Estimates, from a fitted model

# ML-estimated highest phonon frequency [cm⁻¹]; ML-estimated thermal conductivity λ [W/(cm K)]; ML-estimated formation energy [eV/atom]; ML-estimated compression modulus [GPa]; ML-estimated coefficient of linear thermal expansion [10⁻⁶/K]
Cs<sub>2</sub>RhF<sub>6</sub> 600 0.012 -2.42 16.9 28.3
Mg<sub>1.8</sub>Fe<sub>0.2156</sub>Al<sub>0.0044</sub>SiO<sub>4</sub> 990 0.045 -3.09 145 8.8
Ta<sub>14</sub>YS<sub>2</sub> 360 0.048 -0.30 192 7.1
Ca<sub>2</sub>OsO<sub>4</sub> 710 0.037 -2.42 130 9.2
CsC 1700 0.015 -0.02 14.7 26.8
Dy<sub>3</sub>BeTe<sub>3</sub>Br<sub>5</sub> 430 0.008 -1.70 25.9 18.3
CsLa<sub>3</sub>SiO<sub>7</sub> 930 0.015 -3.47 94 11.2
Ca0.33P0.04V1.96O5 1000 0.022 -2.53 79 10.1